Values estimated by a neural network for known or invented materials (not simulated directly)

Compound  Method  Remark  Unrelaxed work of separation [J m-2]
largely disordered Al$_{3}$Ir/amorphous Al$_{2}$O$_{3}$  ML-DFT-r2SCAN  a learned potential made the glass  2.31
MnPt/amorphous Al$_{2}$O$_{3}$, with 4.5 interfacial O atoms per nm²  ML-DFT-r2SCAN  a learned potential made the glass  2.34
Lu$_{3}$Ir/amorphous ZrO$_{2}$  ML-DFT-r2SCAN  a learned potential made the glass  4.17
Mo3Ga on amorphous ZrO2 with 7 O/nm² between them  ML-DFT-r2SCAN  a learned potential made the glass  2.68